Estimates from a network trained on simulations for known or invented materials (not calculations)

* CaGdP7O20 in C2/c: ML-r²SCAN shifted to the HSE06 gap optical anisotropy Δn in the long-wavelength limit 0.016
* La₂P₄SrZr in Pm: ML-r²SCAN+rVV10 bulk modulus (K) 74 GPa
* Al₇Mg₇Tb₆ in I4₁/amd: ML-r²SCAN smallest principal value of unscreened ħω_p 1.7 eV
* Al₀.₅₆₂₅Ga₀.₄₃₇₅As₀.₆₈₇₅P₀.₃₁₂₅/In₀.₆₈₇₅Al₀.₂₅Ga₀.₀₆₂₅As heterojunction on a (001) AlAs₀.₇₅P₀.₂₅ substrate: ML-HSE06 + spin-orbit coupling predicted band gap Eg of the first layer 1.9 eV
* Cd2(LaO3)I in R-3c: ML-r²SCAN effective electron mass in the c direction 0.4 m0
* Ag₂AlAu₈ in P3m1: ML-r²SCAN D(EF) 0.27 per eV per atom
* O₆SrTi₂Zn in C2/c: ML-r²SCAN shifted to the HSE06 gap direct-transition absorption onset at α = 1 × 10⁴ cm⁻¹ 5.3 eV
* BaMgNi₂ in Pmma: ML-r²SCAN S-wave velocity VS 1.9 km s⁻¹